Machine-learning estimates, not calculations

surrogate r2SCAN+rVV10 predicts that NiSb2 (010) (Pnnm)/Ir (111) (Fm-3m) has a work of separation W_sep of 2.5 J/m^2.
surrogate r2SCAN+rVV10 predicts that Cmc21 Si2N2O(100) on R-3m Ba3V2O8(0001) has a work of separation W_sep of 0.79 J/m^2.
surrogate r2SCAN+rVV10 gives TlBr (110) (Pm-3m)/SrZrO3 (010) (Pnma) a work of separation W_sep of 0.75 J/m^2.
surrogate r2SCAN+rVV10 gives DyH2 (110) (Fm-3m)/Zn (0001) (P63/mmc) a work of separation W_sep of 1.4 J/m^2.
surrogate r2SCAN+rVV10 predicts that I4/mmm TaNi2(110) on P-3m1 Pr2O2S(0001) (remark: this method failed a lab check: work of separation) has a work of separation W_sep of 1.76 J/m^2.
surrogate r2SCAN+rVV10 gives MoSi2 (101) (I4/mmm)/TaB2 (10-11) (P6/mmm) a work of separation W_sep of 3.74 J/m^2.
surrogate r2SCAN+rVV10 gives YSi2 (001) (I41/amd)/TiO (20-1) (C2/m) a work of separation W_sep of 2.31 J/m^2.
surrogate r2SCAN+rVV10 gives Dy2O2Te (103) (I4/mmm)/MgGeO3 (110) (C2/c) a work of separation W_sep of 1.08 J/m^2.
surrogate r2SCAN+rVV10 predicts that V2AlC (0001) (P63/mmc)/Ga2AsP (100) (P-4m2) [zincblende (110)] (remark: this method failed a lab check: work of separation) has a work of separation W_sep of 3.08 J/m^2.
surrogate r2SCAN+rVV10 predicts that CoSi2 (111) (Fm-3m)/Na (111) (Im-3m) has a work of separation W_sep of 1.64 J/m^2.
surrogate r2SCAN+rVV10 predicts that Bi3Se4 (0001) (R-3m)/LiGa (110) (Fd-3m) has a work of separation W_sep of 1.22 J/m^2.
surrogate r2SCAN+rVV10 predicts that Fm-3m BaS(100) on R-3m RbLaS2(0001) has a work of separation W_sep of 0.19 J/m^2.
surrogate r2SCAN+rVV10 gives YSi (010) (Cmcm)/C (0001) (P63/mmc) a work of separation W_sep of 0.87 J/m^2.
surrogate r2SCAN+rVV10 predicts that I4/mcm W2B(001) on Cmc21 BaMgF4(010) (remark: this method failed a lab check: work of separation) has a work of separation W_sep of 0.64 J/m^2.
surrogate r2SCAN+rVV10 predicts that TiSi2 (021) (Cmcm)/PdHg (110) (P4/mmm) has a work of separation W_sep of 2.23 J/m^2.
surrogate r2SCAN+rVV10 gives BaTe (100) (Fm-3m)/K2PdCl4 (201) (P4/mmm) a work of separation W_sep of 0.24 J/m^2.